Estimates, from a fitted model

Columns: ML-estimated c-axis length [Å]; ML-estimated formation enthalpy [eV atom⁻¹]; ML-estimated atomic volume [Å³]; ML-estimated thermal conductivity λ [W/(m K)]; ML-estimated bulk modulus [gigapascals]
NaMgP (P4/nmm), 6.74, -0.77, 21.5, 4.6, 41.9
FeGeTl (P6$_3$/mmc), 6.10, 0.10, 17.97, 5.4, 67
ErPbO$_2$ (R$\bar{3}$m), 18.41, -2.6, 16.94, 26, 106
LaIn2BRu2 (P4/mmm), 5.68, -0.47, 18.55, 20, 117
Ba$_2$CaH$_6$ (P$\bar{3}$m1), 7.18, -0.63, 16.02, 2.9, 35.6
KP$_3$S$_2$O$_{12}$ (P6$_3$), 12.59, -2.0, 14.10, 2.4, 23.2
LiGa4Rh (I4/mcm), 7.70, -0.44, 15.51, 25, 87
AgCdLaP$_2$ (P$\bar{3}$m1), 7.56, -0.78, 22.4, 1.9, 68
Ba5Si3H (I4/mcm), 14.17, -0.47, 33.2, 0.8, 28.1
BaAlPF10 (P-62m, #189), 8.36, -3.5, 13.99, 1.3, 36.1
ZnSb2F8 (I422), 7.85, -2.4, 15.05, 0.9, 32.2
BaGe$_2$I$_2$ (I4/mmm), 15.19, -1.0, 34.6, 0.72, 22.4
Zr5SiGe3 (P63/mcm), 5.23, -1.0, 18.66, 13, 131
KMo3Br3Cl4 (P31c), 12.11, -1.2, 27.7, 0.9, 15.0
SrOsF$_6$ (R$\bar{3}$), 8.46, -2.7, 13.84, 1.3, 37.4
DyPd2As2 (I4/mmm), 9.89, -0.9, 17.89, 19, 108
Mn$_{0.2369}$Tb$_{0.0048}$Fe$_{0.725}$Ga$_{0.3333}$ (P6$_3$/mmc), 5.75, -0.15, 12.78, 9, 118
KBa3Ca4Cu3P7O28 (P63mc), 10.14, -2.8, 13.71, 2.4, 71
CaEu$_2$Be$_3$ (P6$_3$/mmc), 9.50, 0.02, 23.6, 10, 35.2
Gd$_2$Mn$_3$Ta$_9$P$_7$ (P$\bar{6}$), 3.895, -0.9, 15.94, 6.4, 186
Co9Se5Ca6O30 (P6322), 9.60, -1.8, 12.43, 2.9, 95
Co8Cl3O10 (I4/mmm), 10.93, -1.1, 13.03, 4.6, 71
LaPt$_{2.2}$Ge$_{1.8}$ (P4/nmm), 9.67, -1.0, 18.97, 15, 141
NdTaRuO (P4/nmm), 9.34, -1.6, 16.90, 12, 158